Machine-learning estimates, not calculations

hexagonal GaN (10-10) covered by Er (0001) by surrogate r²SCAN+rVV10 (remark: this method failed a lab check: work of separation) => work per unit area to separate the interface into two free surfaces 3.27 J/m²